YScTe2SeS (P-1), Se migration by the vacancy mechanism, charge: 2, path: the easiest / ML-r²SCAN+rVV10 on a learned potential's paths / barrier height for migration 1.24 eV
Ra3CN (Cmcm) / ML-r2SCAN / elastic shear modulus 8.4 GPa
Ga9Cu2La3 (Immm) / ML-r2SCAN / plasma energy ħω_p 3.43 eV
Mo2SbO6 (P42/mnm) / ML-r²SCAN+U / effective mass of electrons 2.52 m₀
MoSn6Ga4N14 (C2/c) / ML-r2SCAN / predicted E_g 1.03 eV
MnPtO2 (R-3m), Mn and Pt on each other's sites, charge: 0 / ML-r²SCAN+U / site-exchange energy for two neighboring atoms 1.86 eV
monolayer α-In2Se3 (octahedral indium down) in contact with PdBi2 / ML-r²SCAN+rVV10 with HSE06 band edges (remark: this method failed a lab check) / n-type Schottky barrier -0.50 eV
Bi2Ca7S10 (P1) / ML-r²SCAN+rVV10 / effective mass of electrons 0.53 m₀
amorphous Sn88Ti12 oxide / ML-r2SCAN (remark: a learned potential made the glass) / zero-frequency dielectric constant 15.5
ZrCaN2 (I41/amd), Zr_{i} / ML-DD-RSH-CAM (remark: further charges may be stable) / (+/0) donor level above the valence band 1.24 eV
a-HfO2–TiO2–SnO2 (47 mol% HfO2, 39 mol% TiO2, 14 mol% SnO2) / ML-r2SCAN (remark: a learned potential made the glass) / zero-frequency dielectric constant 21.2
Ir2Si deposited on β-Ga2O3(001) / ML-r2SCAN / interface energy 1.23 J/m²
α-W(100) on a boron arsenide (110) substrate / ML-r²SCAN+rVV10 with HSE06 band edges (remark: this method failed a lab check) / n-type Schottky barrier 1.30 eV
MgSn2O5 (P-1), (1-11) surface, from the bulk band edges / ML-r2SCAN / ionization potential (IP) 7.58 eV
scandium trialuminide deposited on 4H-SiC(000-1) / ML-r²SCAN with HSE06 band edges (remark: this method failed a lab check) / n-type Schottky barrier 2.15 eV
Gd2Si7O2 (R-3m) / ML-PBEsol / formation energy from the elements -1.18 eV atom⁻¹
BiAsO4 (Cccm), interstitial O / ML-DD-RSH-CAM (remark: further charges may be stable) / (+/0) donor level above the valence band 1.90 eV
VAg2KO4 (I-42d) / an ML model of an optimally tuned hybrid with spin-orbit coupling / predicted E_g 3.52 eV
K6Mg3Re4H34 (P-1) / ML-HSE06 / predicted E_g 2.69 eV
Ag3In deposited on gallium nitride (000-1) / ML-r²SCAN with HSE06 band edges (remark: this method failed a lab check) / n-type Schottky barrier 2.17 eV
Pr2Nd2PtO7 (Pm) / ML-r²SCAN+rVV10 / formation energy from the elements -3.16 eV atom⁻¹
CuScTe2 (I-42d) / ML-HSE06+D3 / static k value 9.8
CdBeSi2As4 (I-4), Mg_{Si} / an ML model of the study of a defect (r²SCAN, against HSE06's band edges) (remark: further charges may be stable) / defect formation energy at mid-gap under the most favorable growth conditions 0.69 eV
Al0.5625In0.4375As/indium phosphide (substrate: GaAs(110)) / ML-HSE06 + spin-orbit coupling (remark: this method failed a lab check) / barrier height for holes going from In0.4375Al0.5625As to InP 0.13 eV